Estimates from a network trained on simulations for real and hypothetical materials.

| crystal | symmetry | case | theory | ΔE for site exchange of a nearby atom pair [eV] |
|---|---|---|---|---|
| tetragonal intermetallic WNi | P4/mmm | Ni–W antisite pair, charge: 0 | ML-r2SCAN | 1.4 |
| hexagonal WS2 (tungsten sulfide) | P63/mmc | W–S antisite pair, charge: 0 | ML-r²SCAN+rVV10 | 10.8 |
| triclinic Cs2CuAl4Si2 (cesium copper aluminum silicide) | P-1 | Si–Cu antisite pair, charge: 0 | ML-r2SCAN | 0.8 |
| CuZn2AlSe4 | I-42m | Cu and Zn on each other's sites, charge: 0 | ML-r2SCAN | 0.3 |
| orthorhombic SbBiSe3 | Pnma | Bi–Sb antisite pair, charge: 0 | ML-r²SCAN+rVV10 | 0.0 |
| trigonal intermetallic Sr6Rh2Ag | P-31m | Sr–Rh antisite pair, charge: 0 | ML-r2SCAN | 2.8 |
| NiSi2 | P4/mmm | Ni and Si on each other's sites, charge: 0 | ML-r2SCAN | 1.8 |
| orthorhombic La2Ni2Se5 (lanthanum nickel selenide) | Pna21 | Ni–La antisite pair, charge: 0 | ML-r2SCAN | 2.9 |
| tetragonal intermetallic U2Pt2In | P4/mbm | U–Pt antisite pair, charge: 0 | ML-r2SCAN | 2.8 |
| orthorhombic SrLa2MnO6 (strontium lanthanum manganese oxide) | Pmmn | Mn–Sr antisite pair, charge: 0 | ML-r2SCAN | 4.4 |
| monoclinic Ca7B2 (calcium boride) | C2/m | B–Ca antisite pair, charge: 0 | ML-r2SCAN | 2.8 |
| cubic intermetallic Zr5MoBi2 | Im-3m | Mo–Zr antisite pair, charge: 0 | ML-r2SCAN | 1.0 |
| monoclinic Ca2TaN3 (calcium tantalum nitride) | C2/c | Ca–Ta antisite pair, charge: 0 | ML-r2SCAN | 2.6 |
| orthorhombic intermetallic La3Pd6Bi5 | Pmmn | Pd–Bi antisite pair, charge: 0 | ML-r2SCAN | 1.6 |
| cubic CoRh2Se4 (cobalt rhodium selenide) | Fd-3m | Co–Rh antisite pair, charge: 0 | ML-r2SCAN | 0.8 |
| triclinic BiGa2O5 (bismuth gallium oxide) | P-1 | Bi–Ga antisite pair, charge: 0 | ML-r2SCAN | 1.5 |